Surrogate-model predictions

[surrogate HSE06] cubic BN, missing N atom beside Ga on the B site: charge-conserving binding energy for Ga_B(0) + v_N(0) → Ga_B–v_N(0) = 3.13 eV
[ML-estimated HSE06] Hf0.5Zr0.5O2 in hafnia's polar orthorhombic form, with Hf and Zr in alternate (001) planes, substitutional As on the O sublattice next to Li in place of one Zr atom (remark: shallow levels aren't counted): location of ε(+2/0) above the valence band edge = 2.47 eV
[ML-HSE06] alpha-SnO, one Sb atom in place of a host Sn atom and the N_i defect side by side: binding energy (positive if they attract) (between neutral defects) = 1.06 eV
[ML-predicted HSE06] molybdenite (MoS2) (P63/mmc), magnesium in place of one molybdenum atom paired with substitutional tin on the molybdenum sublattice: binding energy in the neutral charge state = 0.63 eV